These calculated values have been blurred a little, so none is exact.

Using approximate r2SCAN, we find that the max. ETS over solute jumps for V_In-mediated Ca_In diffusion in InP (indium phosphide) (F4̄3m, zinc-blende, charge state -4) (remark: The guest and the vacancy have formal charges of one sign, so they may repel, and be kept together only by the definition) is 0.21 eV.
With approximate HSE06, the max. ETS over solute jumps for V_As-mediated N_As diffusion in GaAs (gallium arsenide) (F4̄3m, zinc-blende, charge state +1) is 2.14 eV.
Checked the approximate r2SCAN max. ETS over solute jumps for V_Sn-mediated Al_Sn diffusion in SnO₂ (tin dioxide) (P4₂/mnm, rutile, charge state -5) (remark: The guest and the vacancy have formal charges of one sign, so they may repel, and be kept together only by the definition) and got about 1.7 eV.
With approximate r2SCAN, the max. ETS over solute jumps for V_Y-mediated Sc_Y diffusion in Y₂O₃ (yttria) (Ia3̄, bixbyite, charge state -3) is about 2.63 eV.
We consider Hf migration by the vacancy mechanism in GaSb (F-43m, zinc-blende, on Ga's site, paired with a vacancy of Ga, charge -2) (remark: At the lowest form or the saddle a carrier is only weakly bound, and spreads over much of the supercell), for which the approximate HSE06 max. ETS over solute jumps is about 1.34 eV.
For a system consisting of V_As-mediated Te_As diffusion in BAs (boron arsenide) (F4̄3m, zinc-blende, charge state -2) (remark: In r2SCAN the search met a form with two or more host atoms on other elements' sites, 8.0 eV under the path's top; The r2SCAN search in 64 sites also met a path whose top is at only about 7.8 eV; The program warned of excitonic_instability at the lowest form or on the highest hop, so an electronic state may not be the lowest), the approximate r2SCAN max. ETS over solute jumps is about 7.72 eV.
Going by approximate r2SCAN, the max. ETS over solute jumps for V_Zn-mediated Mg_Zn diffusion in ZnTe (zinc telluride) (F4̄3m, zinc-blende, charge state -2) should be about 0.8 eV.
What does approximate r2SCAN give for the max. ETS over solute jumps of V_W-mediated Sn_W diffusion in W (tungsten) (Im3̄m, bcc)? 0.97 eV.
The entry for V_N-mediated As_N diffusion in TaN (tantalum nitride) (P6̄m2, WC-type) records the approximate r2SCAN max. ETS over solute jumps as about 4.70 eV.
Note on V_As-mediated S_As diffusion in AlAs (aluminum arsenide) (F4̄3m, zinc-blende, charge state +2) (remark: The guest and the vacancy have formal charges of one sign, so they may repel, and be kept together only by the definition): max. ETS over solute jumps with approximate HSE06 is 2.43 eV.
Turning to V_Ga-mediated Al_Ga diffusion in GaN (gallium nitride) (P6₃mc, wurtzite, charge state -3), the approximate r2SCAN max. ETS over solute jumps amounts to about 2.0 eV.
